Ba2VS4 [P21/m] / ML-r2SCAN+U+rVV10 and HSE06 / static dielectric constant 11.6
HfSe2 monolayer/NbN(100) interface / ML-r2SCAN+rVV10 / unrelaxed work of separation W_sep 1.27 J m-2
amorphous Mg74Co18La8 oxide / ML-r²SCAN (remark: a learned potential made the glass) / static relative permittivity εr 12.7
SrPd2AlPt [P4/nmm] / ML-r²SCAN / Drude plasma frequency 4.13 eV
PtSe2 monolayer/TaC(100) interface / ML-r2SCAN+rVV10 / unrelaxed work of separation W_sep 1.10 J m-2
HgHf4 [R-3m] / ML-r²SCAN / resistivity ρ at 300 K 40.7 μΩ·cm
AgLaCdSiS4 [I-4], Cd_Ag center / ML-r2SCAN with HSE06 band edges (remark: further charges may be stable) / (0/+1) level relative to the valence band maximum 1.75 eV
amorphous (SiO2)0.63(Y2O3)0.212(Al2O3)0.158 / ML-r²SCAN (remark: a learned potential made the glass) / estimated bandgap energy with band tails included 4.62 eV
Sc3Ni4Ge6Ru3Rh2 [Cmcm] / ML-r²SCAN / rigidity modulus 78 GPa
face-centered cubic Ag(100)/tetragonal SrMoO4(001) interface / ML-r2SCAN+rVV10 (remark: this method failed a lab check) / work of separation (WoS) 0.55 J m-2
Nd3AgSnS7 [P63], (10-10) surface, from the bulk band edges / ML-r²SCAN (remark: 4f levels left out) / ionisation energy 5.74 eV
cubic VN(100)/pyrite-type PdAs2(111) interface / ML-r2SCAN+rVV10 (remark: this method failed a lab check) / work of separation (WoS) 1.55 J m-2
GeCO3 [P2/c] / ML-HSE06, on the structure from r2SCAN0 / high-frequency dielectric constant (HSE06) 3.02
Sr4SbAsO [I4mm], La_Sr center / ML-HSE06 (remark: further charges may be stable) / (0/+1) level relative to the valence band maximum 1.75 eV
Fr2AuBr7 [I4/mmm], Fr vacancy / ML-r2SCAN+rVV10 with HSE06 band edges (remark: further charges may be stable) / (0/+1) level relative to the valence band maximum 0.25 eV
Sr2LuVO5F2 [C2/c] / ML-r²SCAN / ion-clamped dielectric constant 3.22